# Predictions of a model fitted to DFT (not calculations)

We ran ML-r2SCAN+rVV10 on a (010)-oriented tantalum trisulfide surface (Pnma) and found that its work function is 5.15 eV.
When a (001)-oriented Mo<sub>3</sub>Ti<sub>4</sub>Sc<sub>4</sub>Gd<sub>2</sub>S<sub>12</sub>O<sub>14</sub> surface (P-1) is calculated with ML-r2SCAN+U, the surface energy γ is 0.44 J m⁻².